amorphous Ti0.7Sc0.3O1.13N0.48 on GaN by ML-r²SCAN with hybrid band edges (remark: a learned potential made the glass; this method failed a lab check) => conduction band discontinuity (barrier for electrons) 0.26 eV
amorphous Al0.6Si0.4O1.7 on monolayer MoS2 by ML-r²SCAN with hybrid band edges (remark: a learned potential made the glass; this method failed a lab check) => conduction band discontinuity (barrier for electrons) 2.48 eV
a-Sn0.7Sc0.3O1.85/GaAs heterojunction by ML-r²SCAN with hybrid band edges (remark: a learned potential made the glass; this method failed a lab check) => conduction band discontinuity (barrier for electrons) -0.45 eV
a-Si0.6B0.4O1.8/GaAs heterojunction by ML-r²SCAN with hybrid band edges (remark: a learned potential made the glass; this method failed a lab check) => conduction band discontinuity (barrier for electrons) 4.12 eV
amorphous Ti0.7Nb0.3O1.31N0.56 on GaN by ML-r²SCAN with hybrid band edges (remark: a learned potential made the glass; this method failed a lab check) => conduction band discontinuity (barrier for electrons) 0.09 eV
a-B2Ti2O7/1L WS2 heterojunction by ML-r²SCAN with hybrid band edges (remark: a learned potential made the glass; this method failed a lab check) => conduction band discontinuity (barrier for electrons) 0.53 eV
a-Sn2Ta2O7/GaN heterojunction by ML-r²SCAN with hybrid band edges (remark: a learned potential made the glass; this method failed a lab check) => conduction band discontinuity (barrier for electrons) 0.56 eV
amorphous Y0.9Ti0.1O1.55 on Si by ML-r²SCAN with hybrid band edges (remark: a learned potential made the glass; this method failed a lab check) => conduction band discontinuity (barrier for electrons) 1.60 eV
a-Ti0.9Hf0.1O2/GaN heterojunction by ML-r²SCAN with hybrid band edges (remark: a learned potential made the glass; this method failed a lab check) => conduction band discontinuity (barrier for electrons) 0.65 eV
amorphous Nd0.9In0.1O1.5 on monolayer MoSe2 by ML-r²SCAN with hybrid band edges (remark: a learned potential made the glass; this method failed a lab check; 4f levels left out) => conduction band discontinuity (barrier for electrons) 2.80 eV
a-Sc0.7La0.3O1.5/InGaAs2 heterojunction by ML-r²SCAN with hybrid band edges (remark: a learned potential made the glass; this method failed a lab check) => conduction band discontinuity (barrier for electrons) 2.81 eV
a-Mg0.7Hf0.3O1.3/4H-SiC heterojunction by ML-r²SCAN with hybrid band edges (remark: a learned potential made the glass; this method failed a lab check) => conduction band discontinuity (barrier for electrons) 0.35 eV
a-Hf2La2O7/1L MoS2 heterojunction by ML-r²SCAN with hybrid band edges (remark: a learned potential made the glass; this method failed a lab check) => conduction band discontinuity (barrier for electrons) 3.43 eV
a-Be0.7Y0.3O1.15/1L WS2 heterojunction by ML-r²SCAN with hybrid band edges (remark: a learned potential made the glass; this method failed a lab check) => conduction band discontinuity (barrier for electrons) 3.30 eV
a-Si0.6Hf0.4O2/GaSb heterojunction by ML-r²SCAN with hybrid band edges (remark: a learned potential made the glass; this method failed a lab check) => conduction band discontinuity (barrier for electrons) 3.25 eV
a-Tm0.8Al0.2O1.9/Ge heterojunction by ML-r²SCAN with hybrid band edges (remark: a learned potential made the glass; this method failed a lab check; 4f levels left out) => conduction band discontinuity (barrier for electrons) 2.91 eV
a-Ga2Sn2O7/3C-SiC heterojunction by ML-r²SCAN with hybrid band edges (remark: a learned potential made the glass; this method failed a lab check) => conduction band discontinuity (barrier for electrons) -1.07 eV
a-La0.8Ti0.2S1.37N0.15/Si heterojunction by ML-r²SCAN with hybrid band edges (remark: a learned potential made the glass; this method failed a lab check) => conduction band discontinuity (barrier for electrons) 1.25 eV
a-Al0.9Sr0.1O1.45/4H-SiC heterojunction by ML-r²SCAN with hybrid band edges (remark: a learned potential made the glass; this method failed a lab check) => conduction band discontinuity (barrier for electrons) 0.90 eV
amorphous Zn0.6Y0.4O1.2 on 4H-SiC by ML-r²SCAN with hybrid band edges (remark: a learned potential made the glass; this method failed a lab check) => conduction band discontinuity (barrier for electrons) -1.13 eV
a-Hf0.6Si0.4O2/1L WS2 heterojunction by ML-r²SCAN with hybrid band edges (remark: a learned potential made the glass; this method failed a lab check) => conduction band discontinuity (barrier for electrons) 2.03 eV
a-Al0.7Hf0.3O1.2N0.3/4H-SiC heterojunction by ML-r²SCAN with hybrid band edges (remark: a learned potential made the glass; this method failed a lab check) => conduction band discontinuity (barrier for electrons) 0.77 eV
a-Ca0.6Zr0.4O1.4/1L WSe2 heterojunction by ML-r²SCAN with hybrid band edges (remark: a learned potential made the glass; this method failed a lab check) => conduction band discontinuity (barrier for electrons) 2.67 eV
a-Ho0.9Y0.1O1.5/SiGe3 heterojunction by ML-r²SCAN with hybrid band edges (remark: a learned potential made the glass; this method failed a lab check; 4f levels left out) => conduction band discontinuity (barrier for electrons) 2.17 eV